Rough figures, taken from calculations and perturbed at random

Crystal & Space group & System & Theory & Remark & Result \\
\hline
polar orthorhombic HfO2 & - & Hf vacancy beside Si at a Hf site & approximate HSE06 & the host may rearrange around Si_Hf–v_Hf(-2); v_Hf can rearrange into a lower defect & pair binding energy at total charge -2 1.2 eV \\
3C-SiC & F-43m & B_Si-V_C complex & approximate HSE06 & - & Fermi-level-dependent binding energy at the valence band's top 1.59 eV \\
zinc-blende GaAs & - & one N atom in place of a host As atom as a nearest neighbour of the B_Ga substitutional defect & approximate HSE06 & B_Ga–N_As(-2) has rearranged away from the named sites & complex binding energy for total charge -2 -0.01 eV \\
HfZrO4 & Pc & N at a site normally held by O adjacent to substitutional Sc on the Hf site, an ordered alloy & approximate HSE06 & the host may rearrange around N_O–Sc_Hf(+4); the host may rearrange around N_O(+5); N_O(+5) may not be converged & association energy for N_O(+5) + Sc_Hf(-1) → N_O–Sc_Hf(+4) 1.39 eV \\
bixbyite In2O3 & Ia-3 & Ti_In-Zn_In pair & approximate HSE06 & - & energy released by the reaction Ti_In(+1) + Zn_In(0) → Ti_In–Zn_In(+1) 0.29 eV \\
wurtzite GaN & - & C_Ga-Mn_Ga complex & approximate HSE06 & - & binding energy associated with C_Ga(+1) + Mn_Ga(+1) → C_Ga–Mn_Ga(+2) 0.19 eV \\
sapphire (Al2O3) & - & Hf replacing an Al atom paired with N on the O site & approximate HSE06 & Hf_Al–N_O(+4) may not be converged & binding energy for Hf_Al(+1) + N_O(+3) → Hf_Al–N_O(+4) -1.5 eV \\
monoclinic ZrO2 & - & Ta on the Zr sublattice in the first coordination shell of an extra O atom between lattice sites & approximate HSE06 & Ta_Zr–O_i(-2) is lower with its parts further apart & binding energy for E_F pinned at the conduction band's bottom -0.04 eV \\
beta-Ga2O3 & C2/m & chlorine in place of one oxygen atom next to indium substituting for gallium & approximate HSE06 & - & binding energy (positive if they attract) (Cl_O(+1) + In_Ga(0) → Cl_O–In_Ga(+1)) 0.03 eV \\